compound; symmetry; theory; modulus of elasticity in shear [GPa]
rhombohedral Ba2Mg4Cu6Si3; R-3m; ML-r²SCAN; 34.3
SnP2O6; Pbca; ML-r2SCAN+rVV10; 22.4